Estimates for ideal, clean interfaces

| Crystal | Method | Remark | Work of separation [J/m²] |
|---|---|---|---|
| Tl(0001) on CoSi(110) (FeSi structure) | ML-estimated r²SCAN+rVV10 | this method has passed no lab check, and failed one on pairs that react | 1.31 |
| MoSi2(001) (I4/mmm)/PbSb2O6(11-20) (P-31m) junction | ML-estimated r²SCAN+rVV10 | this method failed a lab check: work of separation | 2.66 |
| KCl(110) (Fm-3m)/MgSe2(100) (Pa-3) junction | ML-estimated r²SCAN+rVV10 | - | 0.33 |
| VN(100) (Fm-3m)/BaSe(100) (Fm-3m) junction | ML-estimated r²SCAN+rVV10 | this method failed a lab check: work of separation | 0.66 |
| MoO2(10-1) (P21/c)/Ta2C(10-10) (P-3m1) junction | ML-estimated r²SCAN+rVV10 | - | 4.67 |
| V5Si3(100) (I4/mcm)/Ni3Se2(01-12) (R32) junction | ML-estimated r²SCAN+rVV10 | - | 3.15 |
| BaNb4O6(100) (P4/mmm)/LaCuOSe(100) (P4/nmm) junction | ML-estimated r²SCAN+rVV10 | this method failed a lab check: work of separation | 1.73 |
| Nb3S4(11-20) (P63/m)/Bi(01-12) (R-3m) junction | ML-estimated r²SCAN+rVV10 | - | 0.61 |